Properties predicted by machine learning for real and hypothetical materials (not simulated directly)

* lithium(110) coating on brookite-structured titanium dioxide (110): ML-r²SCAN+rVV10 with HSE06 band edges Schottky barrier Φ_n 0.19 eV
* titanium nitride (001) coating on niobium pentoxide (100): ML-r²SCAN+rVV10 with HSE06 band edges Schottky barrier Φ_n 0.38 eV
* Pd(111) on Li-ended LiAlO2(101) (γ-LiAlO2 structure): ML-r²SCAN+rVV10 with HSE06 band edges Schottky barrier Φ_n 3.38 eV
* rhodium(111) coating on baddeleyite-structured zirconia(001): ML-r²SCAN+rVV10 with HSE06 band edges Schottky barrier Φ_n 1.75 eV
* molybdenum(110) coating on lithium fluoride (001): ML-r²SCAN+rVV10 with HSE06 band edges Schottky barrier Φ_n 5.89 eV
* bismuth(0001) coating on barium oxide (001): ML-r²SCAN+rVV10 with HSE06 band edges Schottky barrier Φ_n 1.91 eV
* RuAl(110) on CaF2(111) (fluorite structure): ML-r²SCAN+rVV10 with HSE06 band edges Schottky barrier Φ_n 3.60 eV
* platinum(111) coating on lithium metasilicate (100): ML-r²SCAN+rVV10 with HSE06 band edges Schottky barrier Φ_n 4.50 eV
* Os(0001) on LiF(110) (rock salt structure): ML-r²SCAN+rVV10 with HSE06 band edges Schottky barrier Φ_n 6.29 eV
* aluminum(001) coating on Pb-terminated lead titanate (100): ML-r²SCAN+rVV10 with HSE06 band edges Schottky barrier Φ_n 0.89 eV
* tungsten(110) coating on disilicon dinitride oxide (110): ML-r²SCAN+rVV10 with HSE06 band edges Schottky barrier Φ_n 3.85 eV
* Cr(110) on LaScO3(001) (orthorhombic perovskite structure): ML-r²SCAN+rVV10 with HSE06 band edges Schottky barrier Φ_n 1.44 eV
* lithium(110) coating on magnesium silicon nitride (010): ML-r²SCAN+rVV10 with HSE06 band edges Schottky barrier Φ_n 2.43 eV
* Re(0001) on In2O3(110) (bixbyite structure): ML-r²SCAN+rVV10 with HSE06 band edges Schottky barrier Φ_n -0.33 eV
* gold(001) coating on aluminum fluoride (11−20): ML-r²SCAN+rVV10 with HSE06 band edges Schottky barrier Φ_n 1.99 eV
* rhenium(0001) coating on potassium chloride (001): ML-r²SCAN+rVV10 with HSE06 band edges Schottky barrier Φ_n 2.78 eV